Estimated by a model fitted to DFT

Within ML-r²SCAN+rVV10, a hexagonal ZrNi3 (10-10)/orthorhombic Nb2C (100) junction is found to have a W_sep of 3.8 J/m2.
Within ML-r²SCAN+rVV10, a tetragonal Mn3Ga (001)/double perovskite Ca3WO6 (010) junction (remark: this method failed a lab check: work of separation) is found to have a W_sep of 1.7 J/m2.
Within ML-r²SCAN+rVV10, a cubic LaMg (100)/hexagonal C (0001) junction is found to have a W_sep of 1.1 J/m2.
Within ML-r²SCAN+rVV10, the ζ-Fe2N-structured Mo2C (101)/Al (001) interface (remark: this method has passed no lab check, and failed one on pairs that react) is found to have a W_sep of 3.7 J/m2.
Within ML-r²SCAN+rVV10, Fm-3m Ca(110) on Pm-3m ThRh3(111) is found to have a W_sep of 2.4 J/m2.
Pm-3m YB6(110) on Pnnm FeSe2(010) was studied in ML-r²SCAN+rVV10 (remark: this method failed a lab check: work of separation), where its W_sep equals 1.5 J/m2.
Cmcm CaSO4(001) on Immm Na2PtO2(011) was studied in ML-r²SCAN+rVV10, where its W_sep equals 0.5 J/m2.
Within ML-r²SCAN+rVV10, a cubic PmPo (100)/hexagonal AlN (10-10) junction (remark: this method failed a lab check: work of separation) is found to have a W_sep of 1.1 J/m2.
Within ML-r²SCAN+rVV10, a fcc Ni (110)/hexagonal SrAg5 (11-21) junction is found to have a W_sep of 2.5 J/m2.
Within ML-r²SCAN+rVV10, Cmcm TlI(111) on I-42d ZnCN2(110) is found to have a W_sep of 0.3 J/m2.
Within ML-r²SCAN+rVV10, a rhombohedral ZnTiO3 (0001)/orthorhombic TlAgTe (001) junction is found to have a W_sep of 0.9 J/m2.
Within ML-r²SCAN+rVV10, the TiO2 (110) (brookite type)/Cu (001) interface (remark: this method failed a lab check: a work of adhesion's change between two substrates) is found to have a W_sep of 0.9 J/m2.
Within ML-r²SCAN+rVV10, Pm-3n Mo3Si(100) on P63/mmc SrIn2P2(0001) (remark: this method failed a lab check: work of separation) is found to have a W_sep of 2.8 J/m2.
a tetragonal K2HgO2 (001)/cubic ZnSe (100) junction was studied in ML-r²SCAN+rVV10, where its W_sep equals 0.7 J/m2.
a cubic NbRuSb (110)/marcasite-type OsSb2 (010) junction was studied in ML-r²SCAN+rVV10, where its W_sep equals 2.1 J/m2.
Fm-3m Ir(110) on C2/c BiO2(100) was studied in ML-r²SCAN+rVV10 (remark: this method failed a lab check: work of separation), where its W_sep equals 2.2 J/m2.
Within ML-r²SCAN+rVV10, I4/m Ti5Te4(100) on Pnma IrGe(011) is found to have a W_sep of 1.3 J/m2.
Within ML-r²SCAN+rVV10, Pm-3m NiAl(110) on I-42d ZnSnAs2(100) (remark: this method failed a lab check: work of separation) is found to have a W_sep of 1.4 J/m2.
Within ML-r²SCAN+rVV10, P63/mmc Re(10-11) on I4/m Nb21S8(100) is found to have a W_sep of 4.6 J/m2.
I4/mmm In(101) on Cmcm YSi(001) was studied in ML-r²SCAN+rVV10, where its W_sep equals 1.4 J/m2.
Within ML-r²SCAN+rVV10, a CsCl-type NdCd (110)/fcc Co (110) junction is found to have a W_sep of 3.2 J/m2.
Within ML-r²SCAN+rVV10, a CrB-type NiB (110)/trigonal IrGe4 (0001) junction is found to have a W_sep of 2.5 J/m2.
Within ML-r²SCAN+rVV10, a hexagonal Zr5Al3C (0001)/orthorhombic Co2Si (101) junction is found to have a W_sep of 4.6 J/m2.
Within ML-r²SCAN+rVV10, a rhombohedral TlSbTe2 (0001)/zinc-blende ZnTe (111)A junction is found to have a W_sep of 0.3 J/m2.
Within ML-r²SCAN+rVV10, a delafossite PtCoO2 (0001)/rhombohedral NaLuS2 (0001) junction (remark: this method failed a lab check: work of separation) is found to have a W_sep of 1.2 J/m2.
Within ML-r²SCAN+rVV10, Pmmn RuB2(001) on P-3m1 MgI2(01-11) (remark: this method failed a lab check: work of separation) is found to have a W_sep of 1.1 J/m2.
Within ML-r²SCAN+rVV10, Ca(111) on HfO2(001) (tetragonal zirconia structure) (remark: this method failed a lab check: a work of adhesion's change between two substrates) is found to have a W_sep of 1.5 J/m2.
an orthorhombic CoAsS (010)/tetragonal LaCuOS (001) junction was studied in ML-r²SCAN+rVV10, where its W_sep equals 1.2 J/m2.
Within ML-r²SCAN+rVV10, a cubic TiIr3 (110)/tetragonal CuAlSe2 (110) junction (remark: this method failed a lab check: work of separation) is found to have a W_sep of 2.7 J/m2.
Within ML-r²SCAN+rVV10, a L21 Co2MnAl (110)/cubic ZrIr3 (100) junction is found to have a W_sep of 5.2 J/m2.
an orthorhombic PtSi (011)/bcc Li (100) junction was studied in ML-r²SCAN+rVV10, where its W_sep equals 2.2 J/m2.
a cubic Ar (111)/tetragonal ZrO2 (101) junction was studied in ML-r²SCAN+rVV10, where its W_sep equals 0.2 J/m2.